Task: estimate the ML-r2SCAN result for a neutral In vacancy in Ba4ZnIn (space group P4/mmm) (In-rich).
Answer: defect formation energy 1.14 eV

Task: estimate the ML-r2SCAN result for a neutral calcium vacancy defect (Vac$_\text{Ca}$) in CaNi$_7$O$_8$ (space group R-3) (Ca-rich limit).
Answer: defect formation energy 6.19 eV